ML-r2SCAN with HSE06 band edges gives a substitutional O impurity at the F site (O(F)) in trigonal Rb2GeF6 (remark: further charges may be stable) a (1+/0) thermodynamic transition level above the valence band edge of 1.8 eV. ML-r2SCAN with HSE06 band edges gives a substitutional C impurity at the P site (C(P)) in calcium aluminum phosphide Ca5Al2P6 (Pbam) (remark: further charges may be stable) a (1+/0) thermodynamic transition level above the valence band edge of 0.1 eV. ML-hybrid DFT (HSE06) gives a substitutional Gd impurity at the Sr site (Gd(Sr)) in SrAgAsO4 (Cmcm) (remark: further charges may be stable; 4f levels left out) a (1+/0) thermodynamic transition level above the valence band edge of 3.2 eV. ML-r2SCAN with HSE06 band edges gives H on O's site in Sr2CaO3 (P-3m1) (remark: further charges may be stable) a (1+/0) thermodynamic transition level above the valence band edge of 4.3 eV. ML-r2SCAN+rVV10 with HSE06 band edges gives a substitutional As impurity at the Ge site (As(Ge)) in Cu2FeGeTe3S (Cm) (remark: further charges may be stable) a (1+/0) thermodynamic transition level above the valence band edge of 0.4 eV. ML-hybrid DFT (HSE06) predicts that a substitutional W impurity at the Mg site (W(Mg)) in alpha-Mg3N2 (remark: further charges may be stable) has a (1+/0) thermodynamic transition level above the valence band edge of 2.7 eV. ML-DD-RSH-CAM gives a substitutional F impurity at the S site (F(S)) in GeS2 (P42/nmc) (remark: further charges may be stable) a (1+/0) thermodynamic transition level above the valence band edge of 1.3 eV. ML-hybrid DFT (HSE06) gives O on P's site in MgGeP2 (I-42d) (remark: further charges may be stable) a (1+/0) thermodynamic transition level above the valence band edge of 0.6 eV.